Estimated by a model fitted to DFT

We ran surrogate hybrid DFT (HSE06) on the oxygen–chlorine complex (Oᵢ–Cl_C) in 3C-silicon carbide and found that its association energy (Fermi level in the middle of the gap, energy cost of separating the pair) is 0.08 eV.